Machine-learning estimates, not calculations

3C-SiC, Mg substituting for C adjacent to a single Ni interstitial / ML-predicted HSE06 (remark: shallow levels aren't counted) / 0/-1 transition level relative to the CBM (downward): 0.62 eV
wurtzite AlN, first-neighbour pair formed by the Ti-on-Al substitution and the P_N substitutional defect / ML-predicted HSE06 (remark: shallow levels aren't counted) / E_C − ε(0/-1): 0.81 eV
rutile GeO2 (P42/mnm), interstitial F next to interstitial Fe / estimated HSE06 (remark: shallow levels aren't counted) / energy of the +2/+1 transition below the conduction band bottom: 2.74 eV
zinc-blende GaAs (F-43m), Ga interstitial beside substitutional Al on the Ga sublattice / ML-predicted HSE06 (remark: shallow levels aren't counted) / energy of the +3/+1 transition below the conduction band bottom: 0.94 eV
α-Al2O3, nitrogen interstitial beside a germanium atom occupying an aluminum site / ML-HSE06 (remark: shallow levels aren't counted) / transition level below conduction band (+3/+2): 7.11 eV
bulk 2H-MoS2, Re-on-Mo substitution paired with an interstitial Fe atom at nearest-neighbour distance / surrogate HSE06 (remark: shallow levels aren't counted) / energy of the +1/0 transition below the conduction band bottom: 0.11 eV
ceria (CeO2) (Fm-3m), P on O's site next to interstitial Co / ML-HSE06 (remark: shallow levels aren't counted) / +3/+2 transition level relative to the CBM (downward): 1.83 eV
tetragonal SrTiO3, Ag_Sr-Cu_Ti complex / surrogate HSE06 (remark: shallow levels aren't counted) / ε(-1/-2) measured down from the conduction band edge: 2.52 eV
CuAu-I ordered InGaAs2 (P-4m2), Cl_As-Si_Ga complex, an ordered alloy / ML-predicted HSE06 (remark: shallow levels aren't counted) / E_C − ε(+1/-1): 0.03 eV
monoclinic Ga2O3, B on the Ga sublattice and N substituting for O side by side / estimated HSE06 (remark: shallow levels aren't counted) / +2/+1 transition level relative to the CBM (downward): 2.67 eV
cubic BN, Ga-on-B substitution as a nearest neighbour of the B monovacancy / ML-HSE06 (remark: shallow levels aren't counted) / -2/-3 thermodynamic level below the CBM: 2.07 eV
orthorhombic Si2N2O, Li_Si-Se_O complex / surrogate HSE06 (remark: shallow levels aren't counted) / energy of the -2/-3 transition below the conduction band bottom: 2.39 eV